However they are worded, all statements below give machine-learned estimates of the named method's results, not calculations or measurements. Some random noise has been added.

Our ML-estimated HSE06 hybrid DFT estimate of the pairing energy (energy cost of separating the pair) for neutral defects for a Zn-on-La substitution complexed with a Zr-on-La substitution in hexagonal La₂O₃ (P3̄m1) is 3.6 eV.
As for phosphorus at the titanium position adjacent to tellurium at the oxygen position in anatase (TiO2), the Eb (neutral pair from neutral constituents, > 0 is attractive) with ML-estimated HSE06 hybrid DFT comes out at about 1.2 eV.
The short answer is that the ML-estimated HSE06 hybrid DFT pairing energy (positive = bound) for neutral defects for a boron–vacancy defect pair (B_{Zr}–V_{O}) in baddeleyite (zirconium dioxide) is 3.48 eV.
For the binding energy E$_{b}$ (neutral defects, isolated defects minus complex) of Mn on Zn's site next to O on Se's site in zinc-blende ZnSe (F-43m), ML-estimated HSE06 hybrid DFT yields about 0.8 eV.
The table lists the ML-estimated HSE06 hybrid DFT binding energy (neutral pair from neutral constituents, energy released on pairing) for the Mn–vacancy complex (Mn_{i}–v_{Y}) in cubic yttrium(III) oxide as about 9.0 eV.
For a system consisting of a P atom occupying a S lattice site paired with interstitial Cl (P_S–Cl_i) in 2H-MoS2, the ML-estimated HSE06 hybrid DFT binding energy (positive if they attract) (between neutral defects) is 2.0 eV.
For the complex binding energy (neutral pair from neutral constituents, positive if bound) for C_N–Ti_i in AlN, the ML-estimated HSE06 hybrid DFT value is 5.1 eV.
The Eb (> 0 is attractive) for neutral defects for the Se_O-Ni_In associate in bixbyite In2O3 (Ia-3), according to ML-estimated HSE06 hybrid DFT, is 0.75 eV.
Within the ML-estimated HSE06 hybrid DFT approximation, the binding energy Eb (positive if bound) for neutral pair from neutral constituents for In on Ga's site next to interstitial H in wurtzite GaN (P63mc) takes the value 0.94 eV.
At the ML-estimated HSE06 hybrid DFT level, the E_bind (positive means attraction) for neutral pair from neutral constituents for an arsenic-on-aluminum substitution paired with a phosphorus-on-nitrogen substitution (As_Al–P_N) in wurtzite aluminium nitride is 1.9 eV.
The entry for Au on La's site next to Mg on La's site in rhombohedral LaAlO3 (R-3c) records the ML-estimated HSE06 hybrid DFT binding energy Eb for neutral defects (isolated defects minus complex) as -0.2 eV.
The ML-estimated HSE06 hybrid DFT functional places the pair binding energy (neutral defects, energy cost of separating the pair) for a vacancy of As next to Sr on Ga's site in zinc-blende GaAs (F-43m) at 3.2 eV.
The ML-estimated HSE06 hybrid DFT number for the association energy (neutral pair from neutral constituents, positive = bound) of F on O's site next to vanadium on Si's site in α-quartz SiO2 (P3221) is 1.3 eV.
Within the ML-estimated HSE06 hybrid DFT approximation, the association energy (neutral pair from neutral constituents, positive if bound) for a vanadium substitutional on tin paired with a fluorine substitutional on oxygen in α-SnO (P4/nmm, tetragonal) takes the value -0.2 eV.
